Estimates from a network trained on simulations for real and hypothetical materials

Formula & Symmetry & System & Method & Remark & Result \\
\hline
(21-30) Nb₂CoGa₃ surface & P6₃/mmc & - & an ML model of the study of adsorption in HSE06+D4 (starting from r²SCAN's structures) & - & energy of adsorption of sulfur from D4-corrected HSE06 -2.80 eV \\
NiPt4Ir3 & I4/mmm & - & ML-r2SCAN & - & B0 295 GPa \\
a-Ti₁₉.₇Bi₁₄.₇Ge₁.₄O₆₄.₂ & - & - & ML-r²SCAN+rVV10 & a learned potential made the glass & ρ 6.29 g/cm³ \\
zirconium molybdate & P-31c & Zr and Mo on each other's sites, charge: 0 & ML-r²SCAN+rVV10 & - & defect formation energy E_form of a closely spaced antisite pair 3.13 eV \\
R3m InGaZnO4(11-20) on Fd-3m Ca2Ta2O7(110) & - & - & ML-r²SCAN+rVV10 with HSE06 band edges & - & valence band discontinuity ΔEv (positive if higher in InGaZnO₄) -1.04 eV \\
interface of PbSnₓTi₁₋ₓO₃ (x = 0.5) with SrHfₓSn₁₋ₓO₃ (x = 0.25), coherently strained to (001)-oriented AgTaO₃ & - & - & an ML model of a dielectric-dependent hybrid + SOC & this method failed a lab check & conduction band discontinuity ΔEc (positive if higher in SrHf₀.₂₅Sn₀.₇₅O₃) 1.02 eV \\
OsB₂/InGaAs₂(001) interface & - & - & ML-r²SCAN with HSE06 band edges & this method failed a lab check & electron barrier height -0.14 eV \\
P-31m Ta2N(10-10) on P-1 HfZrO4(001) [baddeleyite (001)] & - & - & ML-r²SCAN+rVV10 with HSE06 band edges & this method failed a lab check & electron barrier height 1.25 eV \\